Within ML-TASK, Ag3VSe4 (Pmn21) is found to have a predicted band gap of 0.8 eV.

Within ML-r2SCAN+U, LaMnH7 (P-1, No. 2) is found to have a predicted band gap of 2.0 eV.

Au10Pb3Bi3 (P-62m, No. 189) was studied in ML-r2SCAN+rVV10, where its predicted band gap equals 0.0 eV.

Within ML-r2SCAN meta-GGA, Ba12Au6In (Im-3, No. 204) is found to have a predicted band gap of 0.0 eV.

Na3TmSi2O7 (P63, No. 173) was studied in ML-r2SCAN meta-GGA (remark: 4f levels left out), where its predicted band gap equals 4.7 eV.

Ca5Ag4SbPt4 (C2) was studied in ML-r2SCAN meta-GGA, where its predicted band gap equals 0.0 eV.

Within ML-r2SCAN meta-GGA, HfTa2Sn3 (P6/mmm, No. 191) is found to have a predicted band gap of 0.0 eV.

BaGa2GeTe5 (Pm, No. 6) was studied in ML-r2SCAN meta-GGA, where its predicted band gap equals 0.5 eV.